{"formula": "orthorhombic MgTiB₄", "sg": "#65", "xc": "ML-DFT-r2SCAN", "rigidity modulus [GPa]": 175}
{"formula": "monoclinic LaCrAl₁₁", "sg": "#12", "xc": "ML-DFT-r2SCAN", "rigidity modulus [GPa]": 48.7}
{"formula": "YMn2Au2As2Te2", "sg": "P-3m1", "xc": "ML-DFT-r2SCAN", "rigidity modulus [GPa]": 13.7}
{"formula": "trigonal YMg₃Al₈", "sg": "#156", "xc": "ML-DFT-r2SCAN", "rigidity modulus [GPa]": 35.6}
{"formula": "orthorhombic MnFe₁₄Cu", "sg": "#65", "xc": "ML-DFT-r2SCAN", "rigidity modulus [GPa]": 64}
{"formula": "trigonal Pr₂Cd₇", "sg": "#164", "xc": "ML-DFT-r2SCAN", "rigidity modulus [GPa]": 18.5}
{"formula": "tetragonal Ag₉Zn₂Al", "sg": "#123", "xc": "ML-DFT-r2SCAN", "rigidity modulus [GPa]": 26.2}
{"formula": "Hf4NbP4", "sg": "I4/m", "xc": "ML-DFT-r2SCAN", "rigidity modulus [GPa]": 82}
{"formula": "orthorhombic TiRhPtCu", "sg": "#47", "xc": "ML-DFT-r2SCAN", "rigidity modulus [GPa]": 103}
{"formula": "Na6Be3Sb2As2", "sg": "Pm", "xc": "ML-DFT-r2SCAN", "rigidity modulus [GPa]": 21.1}
{"formula": "rhombohedral BaSrPtZn", "sg": "#160", "xc": "ML-DFT-r2SCAN", "rigidity modulus [GPa]": 8.9}
{"formula": "orthorhombic Ta₃TiRu₂", "sg": "#65", "xc": "ML-DFT-r2SCAN", "rigidity modulus [GPa]": 100}
{"formula": "monoclinic Cu₄V₆WPbO₂₄", "sg": "#14", "xc": "ML-r2SCAN+U+rVV10", "rigidity modulus [GPa]": 34.7}
{"formula": "CaCuTe2", "sg": "P4/nmm", "xc": "ML-r2SCAN+rVV10", "rigidity modulus [GPa]": 17.4}
{"formula": "BaMg4Sn2", "sg": "P42/mnm", "xc": "ML-DFT-r2SCAN", "rigidity modulus [GPa]": 24.6}
{"formula": "orthorhombic Be₂VN₃", "sg": "#36", "xc": "ML-DFT-r2SCAN", "rigidity modulus [GPa]": 113}